NiAgLaF6 [P-31c, #163] by ML-r2SCAN -> hole effective mass 17 m0
CuKO2 [Pbca, #61] by ML-r2SCAN+U+rVV10 -> hole effective mass 5 m0
Mn3CdCl8 [R-3m, #166] by ML-r2SCAN+U+rVV10 -> hole effective mass 4 m0
Al3ScN4 [Pmn21, #31] by ML-r2SCAN -> hole effective mass 2.3 m0